Note: every value here is a machine-learned estimate of the named method's result; none was calculated or measured. Some random noise has been added.

In the case of one Ta atom in an interstitial position at the junction of SrSi and Si(110) (remark: an idealized interface), the solute segregation energy (energy with the dopant at its preferred interface site less that with it in the semiconductor) from ML-estimated r2SCAN is about -1.67 eV.
With the ML-estimated r2SCAN functional, the interface segregation energy for the Ru interstitial at the plane of contact between Ti2N and Ge(111) (remark: an idealized interface) works out to -2.4 eV.
Property: bulk-to-interface segregation energy; system: N on the Ge sublattice at the interface that Ge(110) forms with Be (remark: an idealized interface); ML-estimated r2SCAN value: -2.3 eV.
Evaluating the segregation energy (final minus initial energy as the dopant leaves the semiconductor interior for the best interface site) for Mg on a host lattice site at the interface that Si(111) forms with V3Ge (remark: an idealized interface) with ML-estimated r2SCAN gives about -2.6 eV.
The entry for interstitial Au at an interface site in the Mo2C/SiGe(100) stack (remark: an idealized interface) records the ML-estimated r2SCAN dopant segregation energy (best interface site relative to the semiconductor interior, negative if the interface is preferred) as about -3.01 eV.
Within ML-estimated r2SCAN, the dopant segregation energy (best interface site relative to the semiconductor interior, negative if the interface is preferred) for PdSi (MnP type) on Ge(111) with a single Bi atom replacing Ge at the interface (remark: an idealized interface) comes to about -1.48 eV.
For the Pd interstitial at an interface site in the a-AlO1.29N0.14/Si(100) stack (remark: an idealized interface; a learned potential made the glass), ML-estimated r2SCAN gives the segregation energy per atom (most stable interface position minus a position inside the semiconductor) as about -0.11 eV.
The interfacial segregation energy for a-Ta0.8Zr0.2O2.4 on SiGe3(001) with an interstitial Na atom at the interface (remark: an idealized interface; a learned potential made the glass), according to ML-estimated r2SCAN, is about -2.79 eV.
Applied to one Au atom in an interstitial position sitting between the YGa6 film and the SiGe(110) surface (remark: an idealized interface), ML-estimated r2SCAN gives the segregation energy (minimum dopant energy over interface sites minus its energy within the semiconductor) as about -2.4 eV.
ML-estimated r2SCAN | CaAl2 on Si(100) with the Ti interstitial at the interface (remark: an idealized interface) | minimum segregation energy (interface minus semiconductor interior, at the most favourable site) | about -0.4 eV
